Learned estimates of DFT results for real and hypothetical materials.

[ML-r2SCAN meta-GGA] AuOs2Zr3Sb3 (Imm2): conduction-band effective mass = 0.96 m_0
[ML-r2SCAN meta-GGA] B0.55W0.45O1.32N0.57 glass (remark: a learned potential made the glass): static relative permittivity ε_r = 8.9
[ML-r²SCAN+rVV10] InSb3 (R-3m): formation enthalpy = 0.02 eV per atom
[ML-HSE06 hybrid DFT] Na2BaCdBr6 (R3): estimated bandgap energy = 4.43 eV
[ML-r2SCAN meta-GGA] β-Ga2O3 (-201)/FeNi interface: γ_int = 2.45 J/m^2
[an ML model of a dielectric-dependent hybrid with spin–orbit coupling] K0.5Na0.5NbO3/Sr0.5Ca0.5TiO3 on La0.5Y0.5Sc0.5Lu0.5O3(001) (remark: this method failed a lab check): conduction band offset of the second layer with respect to the first layer = 0.58 eV
[ML-r²SCAN and HSE06] RuNd2LiO6 (P21/c): ε_s = 20.5
[ML-r2SCAN meta-GGA] WIn2Ba3O9 (P3m1): conduction-band effective mass = 3.3 m_0
[ML-r²SCAN+rVV10] Rb5TaTl2As4 (Pnma): K_0 = 17.7 GPa
[ML-r2SCAN meta-GGA] Zn16GaAu15N32 (P1), neutral N vacancy, N-rich: defect formation enthalpy ΔH_f = -0.40 eV
[ML-r²SCAN+rVV10 with HSE06 band edges] rhombohedral As (0001)/hexagonal InGaO3 (10-10) interface (remark: this method failed a lab check): n-type SBH = 0.55 eV
[ML-r2SCAN meta-GGA] Rh2Ga2ZnZr (F-43m): K_0 = 150 GPa